Estimated by a model fitted to DFT

When P63/mmc Ta2GaC(0001) on Pnma ZrGe(001) is calculated with ML-r2SCAN+rVV10, the work of separation W_sep is 3.87 J/m².
We ran ML-r2SCAN+rVV10 on Ni₂B(110) on a ZrTe(101̄1) substrate and found that its work of separation W_sep is 3.49 J/m².
We ran ML-r2SCAN+rVV10 on Na₂PtO₂(010) on a Sr₂Nb₂O₇(010) substrate and found that its work of separation W_sep is 0.81 J/m².
We ran ML-r2SCAN+rVV10 on ScB₂(112̄0) on a SrBi₂Ta₂O₉(100) substrate (remark: this method failed a lab check: work of separation) and found that its work of separation W_sep is 3.5 J/m².
We ran ML-r2SCAN+rVV10 on Fe(110) on IrO2(101) (rutile structure) (remark: this method has passed no lab check, and failed one on pairs that react) and found that its work of separation W_sep is 4.08 J/m².
When BaI₂(001) on a GeF₂(101) substrate is calculated with ML-r2SCAN+rVV10, the work of separation W_sep is 0.43 J/m².
When Fm-3m Ag(100) on I4/mcm TiSb2(110) is calculated with ML-r2SCAN+rVV10, the work of separation W_sep is 1.71 J/m².
We ran ML-r2SCAN+rVV10 on the interface between TiAl(101) and KBr(001) (rock salt type) (remark: this method failed a lab check: a work of adhesion's change between two substrates) and found that its work of separation W_sep is 0.49 J/m².
We ran ML-r2SCAN+rVV10 on MgMoN₂(101̄0) on a CrGeTe₃(0001) substrate and found that its work of separation W_sep is 0.94 J/m².
We ran ML-r2SCAN+rVV10 on PtTe(0001) on a CuAlSe₂(110) substrate (remark: this method failed a lab check: work of separation) and found that its work of separation W_sep is 0.3 J/m².
We ran ML-r2SCAN+rVV10 on KCl(100) on a SiC(100) [F4̄3m] substrate and found that its work of separation W_sep is 0.61 J/m².
When Cs₂S₃(110) on an AlP(111)A substrate is calculated with ML-r2SCAN+rVV10, the work of separation W_sep is 0.52 J/m².
We ran ML-r2SCAN+rVV10 on Im-3m V(100) on Fm-3m RbF(100) (remark: this method failed a lab check: work of separation) and found that its work of separation W_sep is 0.5 J/m².
When P21212 Pd7Se4(010) on I4/m Ga2Te5(100) is calculated with ML-r2SCAN+rVV10 (remark: this method failed a lab check: work of separation), the work of separation W_sep is 1.02 J/m².
We ran ML-r2SCAN+rVV10 on Fm-3m K2Se(111) on Cmce KO(111) and found that its work of separation W_sep is 0.39 J/m².
When AuZn(100) on a PtS(110) substrate is calculated with ML-r2SCAN+rVV10 (remark: this method failed a lab check: work of separation), the work of separation W_sep is 2.33 J/m².
We ran ML-r2SCAN+rVV10 on P63/mmc Be(10-10) on P4/mcc NbTe4(100) and found that its work of separation W_sep is 1 J/m².
When Fddd TiSi2(001) on I41/amd BaCu2O2(001) is calculated with ML-r2SCAN+rVV10 (remark: this method failed a lab check: work of separation), the work of separation W_sep is 2.03 J/m².
We ran ML-r2SCAN+rVV10 on PdHg(101) on a Ru(101̄0) substrate and found that its work of separation W_sep is 3.09 J/m².
When P6/mmm TaB2(10-12) on Pm-3m Na3OCl(100) is calculated with ML-r2SCAN+rVV10 (remark: this method failed a lab check: work of separation), the work of separation W_sep is 1.93 J/m².
We ran ML-r2SCAN+rVV10 on P63/mmc Cd(10-10) on Cmcm Fe3Al2Si4(021) and found that its work of separation W_sep is 1.66 J/m².
When Pm-3m PrCd(110) on P-62m TaN(11-20) is calculated with ML-r2SCAN+rVV10, the work of separation W_sep is 2.46 J/m².
We ran ML-r2SCAN+rVV10 on NdGa₂(0001) on a TiSi(001) substrate and found that its work of separation W_sep is 2.58 J/m².
When P63/m Nb3S4(10-10) on P-31m Ta2N(10-10) is calculated with ML-r2SCAN+rVV10, the work of separation W_sep is 2.09 J/m².
When Pm-3m ScRh3(111) on P63mc PbI2(0001) [4H polytype] is calculated with ML-r2SCAN+rVV10 (remark: this method failed a lab check: work of separation), the work of separation W_sep is 0.68 J/m².
When TiN(100) on a PbClF(001) substrate is calculated with ML-r2SCAN+rVV10 (remark: this method failed a lab check: work of separation), the work of separation W_sep is 0.64 J/m².
When CaTi₂O₄(010) on an Au(100) substrate is calculated with ML-r2SCAN+rVV10, the work of separation W_sep is 2.07 J/m².
We ran ML-r2SCAN+rVV10 on P6/mmm YCu5(0001) on Pmmm KAuO2(010) (remark: this method failed a lab check: work of separation) and found that its work of separation W_sep is 0.34 J/m².
When Pm-3m Ba3SnO(100) on Fm-3m LaN(100) is calculated with ML-r2SCAN+rVV10 (remark: this method failed a lab check: work of separation), the work of separation W_sep is 1.2 J/m².
When Fd-3m Ge(110) on Fm-3m MgSe(100) is calculated with ML-r2SCAN+rVV10, the work of separation W_sep is 0.58 J/m².
When HfRu(111) on a ZnTiO₃(0001) substrate is calculated with ML-r2SCAN+rVV10 (remark: this method failed a lab check: work of separation), the work of separation W_sep is 2.6 J/m².
When Pd₁₃Te₃(111) on a hexagonal Co(0001) substrate is calculated with ML-r2SCAN+rVV10, the work of separation W_sep is 2.89 J/m².